1. amorphous HfO2–largely disordered CuSr interface, with 7 interfacial O atoms per nm²: ML-r²SCAN (remark: a learned potential made the glass) ideal work of separation with unrelaxed surfaces 2.99 J m⁻²
2. BeGaSiP3(102) surface (P222): ML-r²SCAN+rVV10 ionization potential (IP) 5.63 eV
3. Y4Al7In6Co3Pt8 (P1): ML-r²SCAN formation energy from the elements -0.82 eV atom⁻¹
4. Al(SeH)Se (Pca2_1), Mg-for-Al substitution (Mg_Al): an ML model of the study of a defect (r²SCAN, against HSE06's band edges, with one trapped carrier's self-interaction removed) (remark: further charges may be stable) defect formation energy at mid-gap under the most favorable growth conditions 0.34 eV